Estimated by a model fitted to DFT

* monoclinic ZrO2 (P21/c), Cl on O's site next to Sb on Zr's site: ML-HSE06 (remark: shallow levels aren't counted) E(0/+2) - E_VBM 3.34 eV
* cadmium(II) telluride, lithium–silicon complex (Li_Cd–Si_Te): estimated HSE06 binding energy E_b (neutral pair from neutral constituents, isolated defects minus complex) 0.28 eV
* 3C-SiC (F-43m), P on C's site next to interstitial Cl: ML-estimated HSE06 binding energy E_b (neutral pair from neutral constituents, isolated defects minus complex) 0.95 eV
* hexagonal La2O3 (P-3m1), N on O's site next to P on O's site: estimated HSE06 (remark: shallow levels aren't counted) E(+6/+8) - E_VBM 1.01 eV
* zircon-type hafnium(IV) silicate, lanthanum–hydrogen complex (La_Si–Hᵢ): ML-HSE06 binding energy E_b (neutral pair from neutral constituents, isolated defects minus complex) 5.68 eV
* elemental silicon, ruthenium diffusing interstitially, charge state +2: estimated r2SCAN migration barrier 1.2 eV
* indium monophosphide, carbon–nickel complex (C_P–Ni_In): estimated HSE06 (remark: shallow levels aren't counted) E(-1/0) - E_VBM 0.53 eV
* monoclinic indium gallium zinc oxide (No. 10), aluminum–potassium complex (Al_In–K_Ga), an ordered alloy: ML-estimated HSE06 binding energy E_b (neutral pair from neutral constituents, isolated defects minus complex) 0.72 eV